Predictions of a model fitted to DFT for materials that may not exist (not calculations).

GeSSe(1 2 1) slab (I212121) by ML-DFT (r2SCAN) => adsorption energy of H2O by r2SCAN -0.9 eV